Machine-learning estimates for real and hypothetical materials (not calculations)

TiN (100)/Rb<sub>2</sub>TeCl<sub>6</sub> (100) stack, fit 2 by ML-r2SCAN+rVV10 (remark: this method failed a lab check) → ideal work of separation (W<sub>sep</sub>) 0.2 J/m2
Pm-3m LaPd3(110) on P42/nmc ZrO2(101), fit 2 by ML-r2SCAN+rVV10 (remark: this method failed a lab check) → ideal work of separation (W<sub>sep</sub>) 1.5 J/m2